Predictions of a model fitted to DFT for known or invented materials:

Calculations on Pd6P2Si (#174) with ML-r²SCAN yield an estimated band gap of 0.00 eV. With ML-r²SCAN, we obtain for C6H12N2O8 (P21/c) an estimated band gap of 4.16 eV. With ML-r2SCAN+U+rVV10, we obtain for K3U3Tl8WBr20Cl4 (#8) an estimated band gap of 1.66 eV. Calculations on K2W5O10 (#2) with ML-r2SCAN+U yield an estimated band gap of 1.21 eV. With ML-r²SCAN, we obtain for Mn12As9Rh4W2 (#38) an estimated band gap of 0.00 eV. Calculations on YAgSeTe (#190) with ML-r²SCAN yield an estimated band gap of 1.36 eV. With ML-r²SCAN, we obtain for CdHfN2 (#141) an estimated band gap of 1.10 eV. Calculations on Cs2(N6HO4F2)2(N6H2O4F2)·6H2O (#2) with ML-r2SCAN+rVV10 yield an estimated band gap of 1.76 eV.